| Compound | Method | Remark | E [GPa] |
|---|---|---|---|
| 50.6SnO$_{2}$·23.5Al$_{2}$O$_{3}$·25.9ZnO glass | ML-r2SCAN+rVV10 | a learned potential made the glass | 135 |
| Ge$_{37}$As$_{31}$Se$_{32}$ glass | ML-r2SCAN+rVV10 | a learned potential made the glass | 33.6 |
| Si$_{20}$C$_{69}$N$_{11}$ glass (2.851 g/cm3) | ML-r2SCAN+rVV10 | a learned potential made the glass | 316 |
| 28.9Ta$_{2}$O$_{5}$·56.4TiO$_{2}$·5.4Al$_{2}$O$_{3}$·9.4MgO glass | ML-r2SCAN+rVV10 | a learned potential made the glass | 105 |
| amorphous As19Ta18Se63 | ML-r2SCAN+rVV10 | a learned potential made the glass | 24.1 |
| Co$_{14}$Ni$_{11}$Si$_{65}$B$_{10}$ glass | ML-r2SCAN | a learned potential made the glass; the modulus is about 15% above a fully relaxed glass's | 123 |
| amorphous Zr27Cu46Ta18P9 | ML-r2SCAN | a learned potential made the glass; the modulus is about 15% above a fully relaxed glass's | 110 |
| 54.4SiO$_{2}$·23.4B$_{2}$O$_{3}$·19HfO$_{2}$·3.2Al$_{2}$O$_{3}$ glass | ML-r2SCAN+rVV10 | a learned potential made the glass | 55 |
| amorphous Zr51Co49 oxide | ML-r2SCAN+rVV10 | a learned potential made the glass | 124 |
| Co$_{67}$Zn$_{11}$Si$_{8}$B$_{14}$ glass | ML-r2SCAN | a learned potential made the glass; the modulus is about 15% above a fully relaxed glass's | 159 |
| amorphous Ge27Sb10Se63 | ML-r2SCAN+rVV10 | a learned potential made the glass | 17.6 |
| 71.8GeO$_{2}$·19.2Al$_{2}$O$_{3}$·9P$_{2}$O$_{5}$ glass | ML-r2SCAN+rVV10 | a learned potential made the glass | 62 |